ML-HSE06 predicts that Zn3CaBa2Te3O3 (No. 143) has an electronic permittivity of 5.43.
ML-r²SCAN predicts that the Tl4Sc4Sr3(121) surface (No. 71) has a work function of 3.30 eV.
ML-r²SCAN gives Li2Ag2N12O12·2H2O (No. 14) a shear modulus of 10.2 GPa.
ML-r²SCAN+rVV10 gives I4/mmm PbF4(001) on Pnma SrCO3(101) (remark: this method failed a lab check) a work of separation of 0.71 J/m².
ML-r²SCAN predicts that LiCuZrS3 (P-1) has an energy of formation of -1.38 eV per atom.
ML-r²SCAN with HSE06 band edges gives the Mo5Si3/InP (100) interface (remark: this method failed a lab check) an electron barrier of 0.39 eV.
ML-r²SCAN with hybrid band edges gives an a-La0.9Zr0.1S0.94N0.4 gate dielectric on GaN (remark: a learned potential made the glass; this method failed a lab check) an electron barrier of 0.71 eV.
ML-r²SCAN predicts that the AuRhHo2(010) surface (No. 30) has a work function of 3.44 eV.